Approximate values from a learned model for materials that may not exist

When monoclinic Cs3Sc2NpO6 (space group C2/m) is calculated with ML-HSE06, the estimated E_gap is 1.24 eV.

When monoclinic Sr2ZnMo3 (space group Cm) is calculated with ML-r2SCAN, the enthalpy of formation is 0.18 eV atom⁻¹.